Estimates for ideal, clean interfaces

ML-r2SCAN+rVV10 run on monoclinic yttrium tantalate (010)/cubic boron arsenide (110) interface finished: work of separation = 0.94 J/m²
ML-r2SCAN+rVV10 run on rhombohedral Pt2Te3(0001)/tetragonal Ta2Se(001) interface finished: work of separation = 0.39 J/m²
ML-r2SCAN+rVV10 run on Pm-3m VRh3(110) on Pm-3m SrTiO3(100) (remark: this method failed a lab check: work of separation) finished: work of separation = 2.53 J/m²
ML-r2SCAN+rVV10 run on hexagonal palladium silicide (0001)/hexagonal tungsten mononitride (0001) interface finished: work of separation = 4.25 J/m²
ML-r2SCAN+rVV10 run on Pnma LaCrO3(110) on F-43m GaN(111)A finished: work of separation = 2.6 J/m²
ML-r2SCAN+rVV10 run on tetragonal indium(101)/tetragonal Nb5Te4(110) interface finished: work of separation = 0.76 J/m²
ML-r2SCAN+rVV10 run on hexagonal niobium diboride (10-11)/cubic thorium monotelluride (110) interface finished: work of separation = 2.11 J/m²
ML-r2SCAN+rVV10 run on film of CuZn(110) on rutile-structured magnesium fluoride (101) (remark: this method failed a lab check: a work of adhesion's change between two substrates) finished: work of separation = 0.41 J/m²
ML-r2SCAN+rVV10 run on cubic palladium(110)/tetragonal bismuth oxytelluride (101) interface (remark: this method failed a lab check: work of separation) finished: work of separation = 1.9 J/m²
ML-r2SCAN+rVV10 run on hexagonal beryllium(0001)/tetragonal molybdenum disilicide (001) interface finished: work of separation = 2.39 J/m²
ML-r2SCAN+rVV10 run on cubic Sc3InN(110)/hexagonal titanium silicon carbide (10-12) interface finished: work of separation = 2.36 J/m²
ML-r2SCAN+rVV10 run on cubic Nb3Te(111)/cubic tantalum(111) interface finished: work of separation = 4.35 J/m²